Task: estimate the ML-HSE06+SOC result for the Al<sub>0.125</sub>Ga<sub>0.875</sub>As<sub>0.5625</sub>P<sub>0.4375</sub>/Sn<sub>0.09375</sub>Si<sub>0.90625</sub> heterojunction (substrate: GaAs(001)) (remark: this method failed a lab check).
Answer: hole barrier from the first layer into the second -0.22 eV